Learned estimates of DFT results for real and hypothetical materials (not simulated directly)

| crystal | space group | case | theory | remark | result |
|---|---|---|---|---|---|
| Li2Ho2In6AsPd | F-43m | (110) surface | ML-r2SCAN+rVV10 | - | surface formation energy 1.0 J/m^2 |
| ZnSnSbAs | No. 9 | substitutional tellurium impurity at the arsenic site (TeAs), at the allowed chemical potentials that minimize its formation energy | ML-r2SCAN+rVV10 with HSE06 band edges | further charges may be stable | ΔHf (EF = E_VBM + Eg/2) 0.8 eV |